Surrogate-model predictions

Crystal	Space group	System	Theory	Remark	Result
2H-aluminium nitride	-	Ge_{Al}-N_{Al} complex	ML-predicted DFT-HSE06	-	complex binding energy (energy cost of separating the pair) for (Ge_{Al}-N_{Al})³⁺ formed from Ge_{Al}¹⁺ + N_{Al}²⁺ -0.88 eV
diamond cubic elemental silicon	-	Bi_{Si}-Cu_{i} complex	ML-estimated DFT-HSE06	-	complex binding energy (energy cost of separating the pair) for (Bi_{Si}-Cu_{i})²⁺ formed from Bi_{Si}¹⁺ + Cu_{i}¹⁺ -0.39 eV
iridium (Ir)	Fm-3m, #225	V_{Ir}-mediated Ge_{Ir} diffusion, fcc	ML-estimated DFT-r2SCAN	-	migration barrier 2.12 eV
anatase titanium(IV) oxide	I41/amd, #141	Li_{Ti}-Y_{Ti} complex	surrogate DFT-HSE06	-	complex binding energy (energy cost of separating the pair) for EF = Ev + Eg/2 -0.22 eV
molybdenite (moly disulfide)	P63/mmc, #194	Be_{Mo}-F_{S} complex	estimated DFT-HSE06	-	complex binding energy (energy cost of separating the pair) for p-type limit, EF = Ev 1.32 eV
zinc-blende SiGe	F-43m	Al on Ge's site next to interstitial H, an ordered alloy	ML-predicted DFT-HSE06	shallow levels aren't counted	(2-/0) thermodynamic transition level above the valence band edge 1.01 eV
wurtzite gallium mononitride	P63mc, #186	V_{Ga}-O_{i} complex	ML-predicted DFT-HSE06	-	complex binding energy (energy cost of separating the pair) for EF = Ev + Eg/2 2.24 eV
monoclinic zirconium(IV) oxide	P21/c, #14	In_{Zr}-Y_{Zr} complex	ML-DFT-HSE06	-	complex binding energy (energy cost of separating the pair) for (In_{Zr}-Y_{Zr})⁰ formed from In_{Zr}⁰ + Y_{Zr}⁰ 1.16 eV
hafnium zirconate (HfZrO4)	Pc, #7	Be_{Hf}-Mn_{i} complex, ordered arrangement of the alloy atoms	ML-predicted DFT-HSE06	shallow levels aren't counted	(3-/2-) thermodynamic transition level above the valence band edge 5.1 eV
baddeleyite-type hafnium(IV) oxide	-	Mo_{Hf}-C_{i} complex	ML-predicted DFT-HSE06	-	complex binding energy (energy cost of separating the pair) for n-type limit, EF = Ec 0.09 eV
CuAu-I ordered GaInAs2	-	Al_{Ga}-Li_{Ga} complex, ordered arrangement of the alloy atoms	ML-DFT-HSE06	-	complex binding energy (energy cost of separating the pair) for (Al_{Ga}-Li_{Ga})²⁻ formed from Al_{Ga}⁰ + Li_{Ga}²⁻ -0.05 eV
hafnium(IV) silicate (HfSiO4)	I41/amd, #141	Na_{Si}-Si_{Hf} complex	estimated DFT-HSE06	-	complex binding energy (energy cost of separating the pair) for neutral pair from neutral constituents 2 eV
rutile tin(IV) oxide	P42/mnm, #136	W_{Sn}-F_{i} complex	ML-predicted DFT-HSE06	shallow levels aren't counted	(0/1+) thermodynamic transition level above the valence band edge 2.61 eV
diamond (carbon)	-	Ge_{C}-Mn_{i} complex	ML-estimated DFT-HSE06	shallow levels aren't counted	(1+/2+) thermodynamic transition level above the valence band edge 1.72 eV
scandium sesquioxide (Sc2O3)	Ia-3, #206	migration of the Cu interstitial, bixbyite, q=+2	estimated DFT-r2SCAN	-	migration barrier 1.33 eV
LaAlO3	R-3c	In migration by the interstitial mechanism, rhombohedral, charge +1	surrogate DFT-r2SCAN	-	migration barrier 1.09 eV
α-aluminum(III) oxide	R-3c, #167	P_{O}-Cr_{i} complex	ML-DFT-HSE06	-	complex binding energy (energy cost of separating the pair) for neutral pair from neutral constituents 3.09 eV
bixbyite diindium trioxide	Ia-3, #206	Ag_{In}-Ca_{In} complex	ML-predicted DFT-HSE06	-	complex binding energy (energy cost of separating the pair) for (Ag_{In}-Ca_{In})³⁻ formed from Ag_{In}²⁻ + Ca_{In}¹⁻ -0.74 eV
MgO	Fm-3m	Hf on Mg's site next to Ti on Mg's site	ML-DFT-HSE06	shallow levels aren't counted	(1+/2+) thermodynamic transition level above the valence band edge 5.17 eV
zinc-blende gallium monoarsenide	-	As_{Ga}-Ni_{i} complex	ML-estimated DFT-HSE06	-	complex binding energy (energy cost of separating the pair) for n-type limit, EF = Ec 0.51 eV
4H-carborundum	-	pair made of a Ti-on-Si substitution and a vanadium-on-Si substitution	ML-DFT-HSE06	-	complex binding energy (energy cost of separating the pair) for (Ti_{Si}-vanadium_{Si})¹⁺ formed from Ti_{Si}⁰ + vanadium_{Si}¹⁺ 0.19 eV
boron nitride (BN)	F-43m, #216	migration of the Ca interstitial, zinc-blende, q=+2	ML-DFT-r2SCAN	-	migration barrier 2.07 eV
wurtzite zinc monoxide	-	V_{O}-Mn_{i} complex	ML-DFT-HSE06	-	complex binding energy (energy cost of separating the pair) for neutral pair from neutral constituents 0.62 eV
gallium(III) antimonide-I	-	F_{Sb}-V_{Ga} complex	ML-DFT-HSE06	-	complex binding energy (energy cost of separating the pair) for (F_{Sb}-V_{Ga})¹⁻ formed from F_{Sb}¹⁺ + V_{Ga}²⁻ 1.96 eV